ML-hybrid DFT (HSE06) predicts that AgInCr4Po8 (F-43m) has a predicted band gap of 0.0 eV.
ML-hybrid DFT (HSE06) predicts that ordered PbMg0.5Cd0.5TeCl6 (P-3) has a predicted band gap of 3.1 eV.
ML-hybrid DFT (HSE06) predicts that La3CuGeTe7 (P63) has a predicted band gap of 1.2 eV.
ML-DD-RSH-CAM with spin-orbit coupling gives K2Rb2Ni2Se3Br3 (C2/m) a predicted band gap of 2.7 eV.
ML-GW (G₀W₀@r2SCAN) predicts that RbLi2LuO3 (Ama2) has a predicted band gap of 5.7 eV.
ML-hybrid DFT (HSE06) gives Ni8Pd (I4/mmm) a predicted band gap of 0.0 eV.
ML-hybrid DFT (HSE06) predicts that TlAuI2Br6 (P-1) has a predicted band gap of 1.4 eV.
ML-hybrid DFT (HSE06) gives Pd2Pt3Al3 (Immm) a predicted band gap of 0.0 eV.
ML-DD-r2SCANH with spin-orbit coupling gives MgGa2Te4 (I-4) a predicted band gap of 2.2 eV.
ML-hybrid DFT (HSE06) gives NaY2Hg3SbO9 (P4/m) a predicted band gap of 2.8 eV.
ML-GW (G₀W₀@HSE06) gives ordered GaP0.75As0.25 (P-43m) a predicted band gap of 2.3 eV.
ML-hybrid DFT (HSE06) gives YZnAg3F10 (P-1) a predicted band gap of 1.1 eV.